Compound  Theory  Remark  Density [g/cm³]
melt-quenched amorphous HfYOxNy (Hf:Y = 68:32, O:N = 82:18)  ML-r2SCAN+rVV10  a learned potential made the glass  8.25